A fitted model's guesses for materials that may not exist (not calculations).

largely disordered ScSr on amorphous ZrO2 with 7 O/nm² between them by ML-r²SCAN (remark: a learned potential made the glass) -> work of separation W$_{sep}$ without relaxation 3.81 J/m2